Estimated by a model fitted to DFT

I4/mcm Ta2B(101) on Fm-3m NaI(110) by ML-predicted r2SCAN+rVV10 (remark: this method failed a lab check: work of separation) => interfacial work of separation 0.85 J/m²
hexagonal InN(11-20)/rock-salt KF(100) interface by ML-predicted r2SCAN+rVV10 => interfacial work of separation 0.44 J/m²